Estimates for ideal, clean interfaces

Formula; Method; Remark; Interfacial work of separation [J/m2]
P-6m2 NbN(10-12) on Pm-3m YbIn(100); ML-predicted r2SCAN+rVV10; -; 2.9
I4/mmm In(110) on P63/m Ti3Se4(10-10); ML-predicted r2SCAN+rVV10; -; 1.1
hexagonal AlB2(10-11)/tetragonal SrGa4(101) interface; ML-predicted r2SCAN+rVV10; -; 1.8
hexagonal WC(10-11)/tetragonal Hf3Si2(100) interface; ML-predicted r2SCAN+rVV10; -; 4.4
Sr(111)/Ga-terminated Ti2GaC(0001) stack; ML-predicted r2SCAN+rVV10; this method has passed no lab check, and failed one on pairs that react; 1.8
tetragonal Nb5Te4(110)/trigonal TiSe2(0001) interface; ML-predicted r2SCAN+rVV10; -; 0.3
face-centered cubic Al(111)/cubic Fe(111) interface; ML-predicted r2SCAN+rVV10; -; 4.4
Cmc21 Bi2GeO5(100) on I-4 ZnGa2Se4(100); ML-predicted r2SCAN+rVV10; -; 0.4
orthorhombic Pd3Te2(110)/rhombohedral Bi(0001) interface; ML-predicted r2SCAN+rVV10; -; 0.8
P2/c GdTaO4(001) on P4/nmm BiOF(001); ML-predicted r2SCAN+rVV10; -; 1.3
orthorhombic AuSn4(001)/tetragonal Fe2B(101) interface; ML-predicted r2SCAN+rVV10; -; 2.4
ReO3-type ScF3(110)/cubic Rb2TeCl6(110) interface; ML-predicted r2SCAN+rVV10; -; 0.3
monoclinic NbAs2(001)/cubic ThO2(110) interface; ML-predicted r2SCAN+rVV10; this method failed a lab check: work of separation; 1.5
hexagonal Zn(0001)/tetragonal FeGa3(111) interface; ML-predicted r2SCAN+rVV10; this method failed a lab check: work of separation; 1.7
hcp Er(10-10)/orthorhombic Zr3AlN(001) interface; ML-predicted r2SCAN+rVV10; -; 2.7
orthorhombic BaSiN2(010)/hexagonal LiO(11-20) interface; ML-predicted r2SCAN+rVV10; -; 1